| Crystal | Method | Remark | Result |
|---|---|---|---|
| SrTiO3/NaNbO3 on Ba0.5Pb0.5Ti0.25Ge0.75O3(001) | an ML model of a dielectric-dependent hybrid with spin–orbit coupling | this method failed a lab check | valence band lineup (first layer measured from the second layer) 0.33 eV |
| Ti5Ge3 on top of CdTe(110) | ML-DFT-r2SCAN | - | energy per unit interface area 0.84 J/m2 |
| MgSe0.0625S0.9375/GaP0.0625As0.9375 grown on InSb(110) | ML-HSE06 with spin–orbit coupling | this method failed a lab check | conduction band lineup (second layer measured from the first layer) -1.16 eV |
| Pd(001) deposited on CaZrO3(001) | ML-r²SCAN+rVV10 with HSE06 band edges | - | φ_Bn 2.51 eV |